Estimates for ideal, clean interfaces

With ML-estimated r2SCAN+rVV10, we obtain for cubic Nb(100)/rhombohedral KErTe2(10-11) (remark: this method failed a lab check: work of separation) a work per unit area to separate the interface into two free surfaces of 1.26 J m⁻².